Surrogate-model predictions

At the ML-r2SCAN+rVV10 level, hexagonal NbAu2(10-10)/cubic GaSb(110) (remark: this method failed a lab check: work of separation) shows a work of separation of 2.31 J/m2.
According to ML-r2SCAN+rVV10, a Cr(110) coating on TiSi-terminated Ti5Si3(0001) (remark: this method has passed no lab check, and failed one on pairs that react) has a work of separation of 3.66 J/m2.
At the ML-r2SCAN+rVV10 level, cubic Mo3Ge(100)/cubic ThN(100) shows a work of separation of 3.07 J/m2.
At the ML-r2SCAN+rVV10 level, cubic CoSi2(110)/hexagonal Li3As(0001) (remark: this method failed a lab check: work of separation) shows a work of separation of 1.04 J/m2.
At the ML-r2SCAN+rVV10 level, Im-3m Li(110) on P-3m1 Nd2O2S(0001) (remark: this method failed a lab check: work of separation) shows a work of separation of 1.02 J/m2.
According to ML-r2SCAN+rVV10, rhombohedral Ga2O3(0001)/trigonal MgBr2(0001) has a work of separation of 0.28 J/m2.
At the ML-r2SCAN+rVV10 level, R-3m Ti8C5(01-12) on P6/mmm LaGa2(10-12) shows a work of separation of 2.35 J/m2.
According to ML-r2SCAN+rVV10, Au(001) on CoSi(001) (FeSi structure) (remark: this method has passed no lab check, and failed one on pairs that react) has a work of separation of 2.53 J/m2.
According to ML-r2SCAN+rVV10, hexagonal Zr(0001)/oP10-CrB4(100) has a work of separation of 5.66 J/m2.
At the ML-r2SCAN+rVV10 level, bct In(001)/rhombohedral AgInO2(01-12) (remark: this method failed a lab check: work of separation) shows a work of separation of 1.07 J/m2.
At the ML-r2SCAN+rVV10 level, cubic SrMg(110)/hexagonal Hf5Al3N(10-10) shows a work of separation of 2.01 J/m2.
According to ML-r2SCAN+rVV10, cubic TiRu(100)/hexagonal GaN(10-10) (remark: this method failed a lab check: work of separation) has a work of separation of 3.02 J/m2.
According to ML-r2SCAN+rVV10, tetragonal CoPt(001)/orthorhombic WP2(021) has a work of separation of 4.14 J/m2.
At the ML-r2SCAN+rVV10 level, hexagonal Nb2AlC(0001)/cubic LaRu2(111) shows a work of separation of 3.17 J/m2.
According to ML-r2SCAN+rVV10, cubic TiRu(111)/tetragonal FeGa3(111) (remark: this method failed a lab check: work of separation) has a work of separation of 4.24 J/m2.
At the ML-r2SCAN+rVV10 level, half-Heusler ThNiSn(110)/tetragonal CuInS2(110) shows a work of separation of 1.65 J/m2.
According to ML-r2SCAN+rVV10, cubic LaB6(111)/rhombohedral NaNO3(0001) (remark: this method failed a lab check: work of separation) has a work of separation of 0.49 J/m2.
According to ML-r2SCAN+rVV10, hexagonal ZrNi3(10-10)/tetragonal BaNb4O6(100) has a work of separation of 3.31 J/m2.
According to ML-r2SCAN+rVV10, Cmcm ZrSi2(010) on Fm-3m Al(110) has a work of separation of 2.31 J/m2.
According to ML-r2SCAN+rVV10, a Cu(001) coating on RhSi(110) (remark: this method has passed no lab check, and failed one on pairs that react) has a work of separation of 2.94 J/m2.
According to ML-r2SCAN+rVV10, Na(110) on WO2(100) (tugarinovite structure) (remark: this method has passed no lab check, and failed one on pairs that react) has a work of separation of 1.06 J/m2.
According to ML-r2SCAN+rVV10, hexagonal Mg(10-11)/body-centered cubic Na(100) has a work of separation of 0.71 J/m2.
At the ML-r2SCAN+rVV10 level, Cmcm ZrSi2(021) on I4/mmm Pt2Si(100) shows a work of separation of 3.01 J/m2.
According to ML-r2SCAN+rVV10, C2/m Ni3Sn4(100) on Pnma TiSi(110) has a work of separation of 2.8 J/m2.